Learned estimates of DFT results for possibly hypothetical materials.

orthorhombic C4I4AgN3O2 (Pca2_1, No. 29)
functional: ML-r2SCAN+rVV10
electron effective mass m*: 4.7 m₀

monoclinic GaLa15O24 (C2, No. 5)
functional: ML-DFT-r2SCAN
electron effective mass m*: 0.73 m₀

monoclinic Li4PtTiO6 (C2, No. 5)
functional: ML-DFT-r2SCAN
electron effective mass m*: 3.0 m₀

monoclinic Ba3NaGdO5 (C2/c, No. 15)
functional: ML-HSE06 with spin-orbit coupling where it matters, over all directions
electron effective mass m*: 0.65 m₀

ZnGa2F6 (Pmn21)
functional: ML-DFT-r2SCAN
electron effective mass m*: 0.88 m₀

orthorhombic Be3MnO4 (Pmn2_1, No. 31)
functional: ML-r2SCAN+U
electron effective mass m*: 0.60 m₀

orthorhombic CaTa2TiO8 (Iba2, No. 45)
functional: ML-r2SCAN+rVV10, without spin-orbit coupling, over all directions
electron effective mass m*: 1.80 m₀

triclinic Zr5Tl5Te4Se6F5 (P-1, No. 2)
functional: ML-r2SCAN+rVV10
electron effective mass m*: 0.81 m₀

cubic Mg15BeS16 (I-43m, No. 217)
functional: ML-DFT-r2SCAN
electron effective mass m*: 0.31 m₀

monoclinic PdBrClO2 (Pm, No. 6)
functional: ML-r2SCAN+rVV10
electron effective mass m*: 0.85 m₀

tetragonal K7La14Tl7Te28Se11S (I422, No. 97)
functional: ML-r2SCAN+rVV10
electron effective mass m*: 0.49 m₀

cubic Fr4KRbMo2F12 (Fm-3m, No. 225)
functional: ML-r2SCAN+U
electron effective mass m*: 0.44 m₀

orthorhombic RbAgS4 (P2_12_12_1, No. 19)
functional: ML-r2SCAN+rVV10
electron effective mass m*: 1.64 m₀

tetragonal CaBeZr2N4 (I-4, No. 82)
functional: ML-HSE06 with spin-orbit coupling where it matters, over all directions
electron effective mass m*: 0.66 m₀

orthorhombic Li2AgPO4 (Pmn2_1, No. 31)
functional: ML-r2SCAN, without spin-orbit coupling, over all directions
electron effective mass m*: 0.54 m₀

orthorhombic In3CrO6 (P2_12_12, No. 18)
functional: ML-DFT-r2SCAN
electron effective mass m*: 0.276 m₀

orthorhombic BaSi2O2N2 (Cmc2_1, No. 36)
functional: ML-DFT-r2SCAN
electron effective mass m*: 0.67 m₀

triclinic C6H24F2N12O10P2 (P1, No. 1)
functional: ML-r2SCAN+rVV10
electron effective mass m*: 7.0 m₀

tetragonal potassium chlorosulfate (P4/mmm, No. 123)
functional: ML-DFT-r2SCAN
electron effective mass m*: 1.00 m₀

triclinic Fr2Li2PuO4 (P1, No. 1)
functional: ML-DFT-r2SCAN
electron effective mass m*: 16.8 m₀

monoclinic Cs3InCl6 (P2_1/c, No. 14)
functional: ML-r2SCAN+rVV10
electron effective mass m*: 0.90 m₀

CsIrIO6 (P312)
functional: ML-DFT-r2SCAN
electron effective mass m*: 9.6 m₀

triclinic Cs2CeI5Cl (P-1, No. 2)
functional: ML-r2SCAN+U
electron effective mass m*: 40 m₀

Na3InF6 (P42/mcm)
functional: ML-r2SCAN+rVV10
electron effective mass m*: 0.65 m₀

trigonal RhRuF6 (P312, No. 149)
functional: ML-DFT-r2SCAN
electron effective mass m*: 15.7 m₀

Cs2SrPa2O7 (I4/mmm)
functional: ML-DFT-r2SCAN
electron effective mass m*: 19.4 m₀

BiMoO4F (P21/c)
functional: ML-DFT-r2SCAN
electron effective mass m*: 2.15 m₀

rhombohedral NaGe3SbTe5 (R3m, No. 160)
functional: ML-r2SCAN+rVV10
electron effective mass m*: 0.229 m₀

monoclinic Ba2ZnBiP (P2_1/m, No. 11)
functional: ML-r2SCAN+rVV10
electron effective mass m*: 0.66 m₀

trigonal C8H2I3NO4Pb (P3_1, No. 144)
functional: ML-r2SCAN+rVV10
electron effective mass m*: 2.77 m₀

rhombohedral YInS2 (R-3m, No. 166)
functional: ML-DFT-r2SCAN
electron effective mass m*: 0.89 m₀

orthorhombic SrCaSnO4 (Pnma, No. 62)
functional: ML-DFT-r2SCAN
electron effective mass m*: 0.43 m₀